crystal  space group  functional  result
film of cubic GaP (110) on tetragonal Ba3SiO5 (112)  -  ML-r2SCAN+rVV10 with HSE06 band edges  valence band discontinuity ΔE_v (positive if higher in GaP) -0.52 eV
La6RhAu2  P2_1/c  ML-r2SCAN  predicted band gap 0.00 eV